ML-DFT-HSE06 gives Fr2H3PO8Te in Pc, No. 7 a formation energy of -1.6 eV/atom.
an ML model of a dielectric-dependent hybrid + SOC gives the Ca0.5Ba0.5TiO3/CaHfO3 heterojunction, strained to La0.5Y0.5Ga0.25Sc0.75O3 (001) (remark: this method failed a lab check) an electron barrier from the first layer into the second of 2.7 eV.
ML-DFT-r2SCAN gives Hg3BeH8 in C2, No. 5 (at a temperature of 300 K) an isotopically pure lattice thermal conductivity of 1.5 W/(m K).
ML-r2SCAN+rVV10 gives the interface between Na(110) and Li2CO3(001) (zabuyelite structure) (remark: this method failed a lab check) a work of separation of 0.2 J/m².
ML-DFT-r2SCAN gives ZrGa2Al6 in C2/m a predicted band gap of 0.0 eV.
ML-r2SCAN with HSE06's shift gives (Zr0.68Si0.32)O2 glass (remark: a learned potential made the glass; this method failed a lab check) a predicted Tauc gap of 5.3 eV.
ML-DFT-r2SCAN predicts that Sn2BeMgAs4 in I-4, No. 82 has an electronic permittivity of 11.
ML-r2SCAN with HSE06's shift predicts that amorphous Si45Y33Zr22 oxynitride with 20% N (remark: a learned potential made the glass; this method failed a lab check) has a predicted Tauc gap of 4.3 eV.
ML-r2SCAN with HSE06's shift predicts that amorphous Si93K7 oxide (remark: a learned potential made the glass; this method failed a lab check) has a predicted Tauc gap of 7.6 eV.
ML-DFT-r2SCAN predicts that SrIr2Al in R-3m has a shear modulus of 47 GPa.
ML-r2SCAN+rVV10 gives monolayer BiOBr on IrTe2 a unrelaxed work of separation of 0.2 J/m².
ML-DFT-HSE06 predicts that the (331) surface plane of tin(II) fluoride (SnF2) in Fm-3m, No. 225 (from the bulk band edges) has an ionization potential of 6.3 eV.
ML-DFT-r2SCAN gives glassy copper-tantalum-silicon (80 at.% Cu, 15 at.% Ta and 5 at.% Si) (remark: a learned potential made the glass) a formation energy of 0.1 eV/atom.
ML-DFT-r2SCAN gives AlSr on amorphous Al2O3 (remark: a learned potential made the glass; this method failed a lab check) an effective work function of 3.3 eV.
ML-r2SCAN+rVV10 predicts that CrB(010) (Cmcm) deposited on Co3O4(100) (Fd-3m) (remark: this method failed a lab check) has a work of separation of 4.1 J/m².
ML-DFT-r2SCAN gives Sc2Sr3O5Te in P4/mmm, No. 123 an electron effective mass of 0.7 m_e.
ML-r2SCAN+rVV10 predicts that ZrK3P3Se10S3 in Pnc2, No. 30 has a shear modulus of 7 GPa.
ML-r2SCAN+rVV10 gives Bi2Ag2Ba in P4/nmm, No. 129 a bulk modulus of 53 GPa.
ML-DFT-r2SCAN gives TiW on amorphous HfSiO4 (remark: a learned potential made the glass) a unrelaxed work of separation of 2.7 J/m².
ML-r2SCAN+rVV10 predicts that GaAl4Sb5 in R3m (temperature: 300) has a mean lattice thermal conductivity with one isotope of each element at 300 K by the Boltzmann equation in r2SCAN of 41 W/(m K).
ML-r2SCAN, from the Fermi surface predicts that NiCoLa2 in R3m, No. 160 has a mean plasma frequency of 2.6 eV.
ML-r2SCAN+rVV10 with HSE06 band edges predicts that the Na2S(111) (Fm-3m)/SrMg2N2(0001) (P-3m1) heterointerface has a valence offset (film less substrate) of -1.7 eV.
ML-DD-RSH-CAM gives the point defect Li_Zn in strontium zinc oxide (SrZnO2) in Pnma, No. 62 (remark: further charges may be stable) a transition level above valence band (0/-1) of 1.6 eV.
ML-DFT-r2SCAN predicts that ordered YGaTe1.5Se1.5 in Cc, No. 9 has an electronic permittivity of 7.5.
ML-r2SCAN with HSE06 band edges predicts that the point defect V_P in GaCsP2 in P2_1, No. 4 (remark: further charges may be stable) has a transition level above valence band (0/-1) of 1.1 eV.
ML-DFT-r2SCAN predicts that Zn4Al3Mn3Ti2(112) surface in I-4m2, No. 119 has a work function of 4.2 eV.
ML-r2SCAN+rVV10 gives TiC(100)/ML GaSe a unrelaxed work of separation of 0.4 J/m².
ML-r2SCAN+rVV10 predicts that InFr5Te4(010) surface in I222, No. 23 (from the bulk band edges) has an ionization potential of 3.5 eV.
ML-r2SCAN+rVV10 gives Bi(01-12)/ML Sb2Te3 a unrelaxed work of separation of 0.4 J/m².
ML-DFT-r2SCAN predicts that KAsP2O7 in C2/c, No. 15 has an electron effective mass of 2.7 m_e.
ML-DFT-r2SCAN gives AuAl3 deposited on a-SiO2 (remark: a learned potential made the glass) a unrelaxed work of separation of 0.9 J/m².
an ML model of a learned potential predicts that Y15.2Si14.1Al7.8O62.8 glass has a density of 3.7 g/cm³.